Compound	Space group	Case	Method	Remark	E(+1/0) - E_VBM [eV]
tetragonal SnZn₂SiP₄	I4̄	Sn-site Sb	ML-HSE06	further charges may be stable	1.5
Zn2TeS	I-42d	interstitial Te	ML-r²SCAN with HSE06 band edges	further charges may be stable	0.6
Na3CaMg3AlF14	R-3m	Mg vacancy	ML-r²SCAN with HSE06 band edges	further charges may be stable	1.2
cubic Be₃ZnSe₄	P4̄3m	Zn-site In	ML-HSE06	further charges may be stable	3.1
tetragonal ordered In₀.₅Al₀.₅P	P4̄m2	P on the In site	ML-DD-RSH-CAM	further charges may be stable	1.4
orthorhombic MgRaF₄	Cmc2₁	F interstitial	ML-r²SCAN with HSE06 band edges	further charges may be stable	1.1
tetragonal ZnY₂BaTe₅	I4/mcm	Te-site Cl	ML-HSE06	further charges may be stable	0.9
trigonal ZnMgSrF₆	P3̄1c	F-site O	ML-r²SCAN with HSE06 band edges	further charges may be stable	1.2
rhombohedral ordered In₀.₅Ga₀.₅P	R3m	In-site Mn	ML-r²SCAN with HSE06 band edges	further charges may be stable	0.1
trigonal palladium disulfide	P3̄m1	S-site Cl	ML-DD-RSH-CAM	further charges may be stable	0.4
tetragonal Au₂LaO₄	I4₁/a	O vacancy	ML-r2SCAN	further charges may be stable	0.8
MgSb2O4	P42/mbc	Te on Sb's site	ML-HSE06	further charges may be stable	2.7